Calculated results with some random noise added

At the approximate HSE06 level, F in place of one O atom paired with substitutional N on the O sublattice in hexagonal La2O3 shows a fixed-charge binding energy (q = -2) of 0.09 eV.
According to approximate r2SCAN, lanthanum migration by the interstitial mechanism in GaP [F-43m] (zinc-blende, charge +3) has a migration enthalpy (in all three dimensions) of 0.6 eV.
At the approximate HSE06 level, a missing Mo atom beside a N_S substitution in 2H-MoS2 (remark: N_S–v_Mo(-1) can rearrange into a lower defect; N_S–v_Mo can rearrange into a lower defect) shows a binding energy (positive if they attract) (N_S(0) + v_Mo(-1) → N_S–v_Mo(-1)) of 0.83 eV.
At the approximate HSE06 level, Cd substituting for Ga immediately neighbouring P substituting for N in wurtzite GaN [P63mc] (remark: Cd_Ga–P_N(+5) can rearrange into a lower defect; Cd_Ga–P_N(+5) may not be converged; Cd_Ga–P_N can rearrange into a lower defect) shows a binding energy of the +5 complex of 2.75 eV.
According to approximate HSE06, interstitial Br atoms [+1] in HfSiO4 [I41/amd] (zircon-type) has a diffusion barrier (along [0 0 1]) of 0.45 eV.
At the approximate HSE06 level, the nearest-neighbour configuration of Sc substituting for Hf and Zr substituting for Hf in baddeleyite-type HfO2 shows a binding energy (attraction positive) for Sc_Hf(-1) + Zr_Hf(0) → Sc_Hf–Zr_Hf(-1) of 0.31 eV.
According to approximate HSE06, Hf on In's site next to Sn on Ga's site in InGaZnO4 [P2/m] (an ordered alloy) (remark: Hf_In–Sn_Ga(+2) can rearrange into a lower defect) has a charge-conserving binding energy for Hf_In(+1) + Sn_Ga(+1) → Hf_In–Sn_Ga(+2) of -0.16 eV.
According to approximate HSE06, a complex of substitutional Hf on the Al sublattice and a vacancy on the O site in theta-Al2O3 (remark: Hf_Al–v_O(+3) has rearranged away from the named sites) has a transition level below conduction band (+3/+1) of 3.91 eV.